Estimates, from a fitted model

ML-estimated band-gap energy [eV]:
Zn4In2Te2Se5: 1.9
Br0.99I0.01: 1.9
Rb3Ta2SbS11: 2.1
Rb0.97Cs0.03Zn2SbBr2O3: 4.1
Ga2GeSe: 1.2
EuTaO4: 4.4
BaPbSeS: 1.8
rubidium erbium bromide (Rb3Er2Br9): 5.0
zinc copper oxide (ZnCu2O4): 1.4
rhodium(VI) oxide: 1.1
bismuth lead selenide (BiPbSe3) (P2_1/c): 0.48
sodium indium iron oxide (NaIn0.8Fe0.2O2): 2.7
C5H10P3O1.5Se0.5N3Cl4: 3.4
Y2Zr2O5Se2: 2.5
zinc manganese oxide (Zn0.25Mn0.75O) (Fm-3m): 3.3
Ca0.9Ba0.1F2: 11.0
NaEuO2: 3.5
GeRuSb: 0.39
Cs4Mg2Sn6PdSe18: 1.6
rubidium manganese bromide (RbMn2Br5): 4.3
GeSe0.4S0.6: 1.4
Cr0.99Fe0.01O3: 1.2
Sr7Ge5S14.92Se0.08: 3.0
terbium indium selenide (Tb3InSe6): 1.6